According to ML-r²SCAN, CaTiO2(TeO3) in P2_1 has a ΔH_f of -2.55 eV per atom.
At the ML-r²SCAN level, K2RaCa4Ti4P2O19 in P-1 shows a ΔH_f of -3.11 eV per atom.
At the ML-r²SCAN level, RhSbO4 in P2/c shows a ΔH_f of -1.24 eV per atom.
According to ML-r²SCAN, Mg3ScNb2N6 in P6_3/mmc has a ΔH_f of -1.37 eV per atom.
According to ML-r²SCAN, Pd2RhAg6 in C2/m has a ΔH_f of 0.03 eV per atom.
At the ML-revTPSS level, TiTaMn2Fe2Ga2 in R3m shows a ΔH_f of -0.29 eV per atom.
At the ML-r²SCAN level, KRh2GeSb in Cmcm shows a ΔH_f of -0.46 eV per atom.
At the ML-r²SCAN level, BeFe5IrW3 in P42/mmc shows a ΔH_f of 0.07 eV per atom.
At the ML-r²SCAN level, Cu2AuPt in P4/mmm shows a ΔH_f of -0.13 eV per atom.
According to ML-r²SCAN+rVV10, SrAs2S4 in Cc has a ΔH_f of -0.81 eV per atom.
At the ML-r²SCAN level, Tb2Ta4In4O17 in P-1 shows a ΔH_f of -2.80 eV per atom.
At the ML-r²SCAN level, Zr7Sc12Cu3S18 in P1 shows a ΔH_f of -1.79 eV per atom.
According to ML-r²SCAN, MgHgSi2As4 in I-4 has a ΔH_f of -0.23 eV per atom.
At the ML-r²SCAN level, Y2RhWIn4 in Fmm2 shows a ΔH_f of -0.39 eV per atom.
At the ML-r²SCAN level, CaRe6Si4 in P-6m2 shows a ΔH_f of -0.26 eV per atom.
According to ML-r²SCAN, SrAuGa4 in Cmcm has a ΔH_f of -0.38 eV per atom.
According to ML-r²SCAN, Hf3Ni3AlGeP in C2221 has a ΔH_f of -0.87 eV per atom.
At the ML-r²SCAN level, ordered Y2Al4.5Ga2.5 in R-3m shows a ΔH_f of -0.44 eV per atom.
At the ML-r²SCAN level, NbV2Mo2 in R-3m shows a ΔH_f of -0.07 eV per atom.
At the ML-r²SCAN level, Fe7Co48As2Ru7 in Cmmm shows a ΔH_f of 0.03 eV per atom.
According to ML-r²SCAN, Tl6SrSe4 in P6_3mc has a ΔH_f of -0.75 eV per atom.
At the ML-r²SCAN level, Ba5AgAu in P2_1/m shows a ΔH_f of -0.29 eV per atom.
At the ML-r²SCAN+U level, BaNaMn2O5 in P1 shows a ΔH_f of -2.24 eV per atom.
At the ML-optB86b-vdW level, K2Al2Ge in P-3m1 shows a ΔH_f of -0.07 eV per atom.
According to ML-r²SCAN+rVV10, Cd2Zn2Te3S in C2 has a ΔH_f of -0.59 eV per atom.
According to ML-r²SCAN, K10Ba4Bi8O11 in Cm has a ΔH_f of -1.57 eV per atom.
According to ML-r²SCAN, YHfNi10 in Pmmm has a ΔH_f of -0.27 eV per atom.
At the ML-r²SCAN level, Mn5Ru in C2/m shows a ΔH_f of -0.08 eV per atom.
At the ML-HSE level, Sc7GeV7O28(CO4) in Fmm2 shows a ΔH_f of -2.78 eV per atom.
According to ML-r²SCAN, ordered V3W0.5Mo1.5 in P2_1/m has a ΔH_f of -0.09 eV per atom.
According to ML-r²SCAN, Zr9Ti2Nb8Mo4 in I4/mmm has a ΔH_f of 0.02 eV per atom.
According to ML-r²SCAN, Sc3ZnC in Im-3m has a ΔH_f of -0.47 eV per atom.